{"formula": "AgTaxNb1−xO3 (x = 0.5)/YAlxSc1−xO3 (x = 0.75) heterojunction, pseudomorphic on PrScO3(001)", "xc": "an ML model of a dielectric-dependent hybrid + SOC", "remark": "this method failed a lab check", "CBO (YAl0.75Sc0.25O3 relative to AgTa0.5Nb0.5O3) [eV]": 3.11}
{"formula": "Ba0.5Pb0.5Hf0.5Ti0.5O3/BaxPb1−xSnO3 (x = 0.5) heterojunction, pseudomorphic on Ba0.5Pb0.5Hf0.5Ti0.5O3(001)", "xc": "an ML model of a dielectric-dependent hybrid + SOC", "remark": "this method failed a lab check", "CBO (Ba0.5Pb0.5SnO3 relative to Ba0.5Pb0.5Hf0.5Ti0.5O3) [eV]": -1.15}
{"formula": "LaScO3/CaSnO3 heterojunction, pseudomorphic on SrTiO3(001)", "xc": "an ML model of a dielectric-dependent hybrid + SOC", "remark": "this method failed a lab check", "CBO (CaSnO3 relative to LaScO3) [eV]": -2.00}
{"formula": "BaTiO3/NaxAg1−xTaO3 (x = 0.5) heterojunction, pseudomorphic on GdScO3(001)", "xc": "an ML model of a dielectric-dependent hybrid + SOC", "remark": "this method failed a lab check", "CBO (Na0.5Ag0.5TaO3 relative to BaTiO3) [eV]": 0.40}
{"formula": "Ca0.5Pb0.5Zr0.5Sn0.5O3/LaGaxSc1−xO3 (x = 0.5) heterojunction, pseudomorphic on PrScO3(001)", "xc": "an ML model of a dielectric-dependent hybrid + SOC", "remark": "this method failed a lab check", "CBO (LaGa0.5Sc0.5O3 relative to Ca0.5Pb0.5Zr0.5Sn0.5O3) [eV]": 1.16}
{"formula": "PbHfO3/Sr0.5Ca0.5Zr0.75Ti0.25O3 heterojunction, pseudomorphic on Sr0.5Ca0.5Zr0.75Ti0.25O3(001)", "xc": "an ML model of a dielectric-dependent hybrid + SOC", "remark": "this method failed a lab check", "CBO (Sr0.5Ca0.5Zr0.75Ti0.25O3 relative to PbHfO3) [eV]": 0.54}
{"formula": "CaZr0.25Sn0.75O3/KTa0.25Sb0.75O3 on NdScO3(001)", "xc": "an ML model of a dielectric-dependent hybrid + SOC", "remark": "this method failed a lab check", "CBO (KTa0.25Sb0.75O3 relative to CaZr0.25Sn0.75O3) [eV]": -2.49}
{"formula": "SrSnO3/SrTiO3 heterojunction, pseudomorphic on SrTiO3(001)", "xc": "an ML model of a dielectric-dependent hybrid + SOC", "remark": "this method failed a lab check", "CBO (SrTiO3 relative to SrSnO3) [eV]": -0.24}